Values estimated by a neural network for known or invented materials:

compound	symmetry	functional	birefringence at 589 nm
BaRa$_2$Au$_3$F$_{18}$	P2$_1$, no. 4	ML-r²SCAN shifted to the HSE06 gap	0.142
Ag$_2$BaFeV$_2$O$_8$	C2/m, no. 12	ML-r²SCAN+U shifted to the HSE06 gap	0.102
Be$_2$Hg$_4$SbAsI$_6$	P$\bar{1}$, no. 2	ML-r²SCAN+rVV10 shifted to the HSE06 gap	0.47
W17H15BrF3S	P-1	ML-r²SCAN+rVV10 shifted to the HSE06 gap	0.60
C$_3$H$_5$N$_2$LiO$_4$S	P2$_1$/c, no. 14	ML-r²SCAN+rVV10 shifted to the HSE06 gap	0.122
Cs3GaPb4	Pmmn	ML-r²SCAN shifted to the HSE06 gap + spin-orbit coupling	0.91
As$_2$YSbO$_6$	C2/m, no. 12	ML-r²SCAN shifted to the HSE06 gap + spin-orbit coupling	0.160
C$_{16}$H$_{12}$Ca$_3$P$_2$O$_{16}$	P$\bar{1}$, no. 2	ML-r²SCAN+rVV10 shifted to the HSE06 gap	0.31